# Properties predicted by machine learning for possibly hypothetical materials (not calculations)

* double perovskite La2MnCrO6: ML-r²SCAN+U (remark: without LO-TO splitting) top zone-centre optical mode 657 cm-1
* BaZn2(PO4)2 (P21/c), La on Ba's site, in the growth that favours it most: ML-r²SCAN with HSE06 band edges (remark: further charges may be stable) formation energy (EF = Eg/2) -0.02 eV
* NbS2–WSi2N4 monolayer interface: ML-r²SCAN+rVV10 with HSE06 band edges (remark: this method failed a lab check) Schottky barrier height for electrons 2.39 eV
* a-ZrO2 with a largely disordered LaNb metal gate: ML-r²SCAN (remark: a learned potential made the glass) unrelaxed work of adhesion 4.09 J/m^2
* Mo1 Se1 Te3 W1 (P-6m2): ML-r²SCAN+rVV10 predicted band-gap energy 0.42 eV
* Ag1 Ba1 C2 O6 (C2/c): ML-r²SCAN formation energy per atom -1.65 eV/atom
* ThN (111) on a CrN (100) substrate: ML-r²SCAN+rVV10 with HSE06 band edges (remark: this method failed a lab check) Schottky barrier height for electrons 0.44 eV
* Ba4 F6 O1 (P4_2/nmc): ML-HSE predicted band-gap energy 5.07 eV
* Cd4 Mg1 Te5 (I-4m2), Cd on the Te site: ML-HSE (remark: further charges may be stable) acceptor ionization energy (1−/0) 1.74 eV
* B21 H18 K1 (Pbcm), temperature: 300: ML-r²SCAN isotopically pure average lattice thermal conductivity at 300 K (r2SCAN, BTE) 1.02 W m-1 K-1
* a-ZrO2 with a crystalline HfRuC2 metal gate: ML-r²SCAN (remark: a learned potential made the glass; this method failed a lab check) WF_eff 4.19 eV
* Hf1 Ir2 Ru5 Sn2 Ti2 (I4/m): ML-r²SCAN (remark: without LO-TO splitting) top zone-centre optical mode 263 cm-1
* amorphous Si78Sr15Ba7 oxynitride with 37% N: ML-r²SCAN (remark: a learned potential made the glass) static relative permittivity 8.1
* Al4 Cd1 Mg1 O8(100) (F-43m): ML-r²SCAN valence band maximum below the vacuum level 5.85 eV
* InZrN (Pnma): ML-r²SCAN (remark: without LO-TO splitting) top zone-centre optical mode 595 cm-1
* β-(Al0.25Ga0.75)2O3/β-Al0.25In0.25Ga1.5O3 heterojunction, (010) orientation, at the in-plane lattice constant of β-Al0.5In0.25Ga1.25O3: an ML model of a dielectric-dependent hybrid with spin–orbit coupling (remark: this method failed a lab check) conduction band offset (β-Al0.25In0.25Ga1.5O3 relative to β-Al0.5Ga1.5O3) -0.46 eV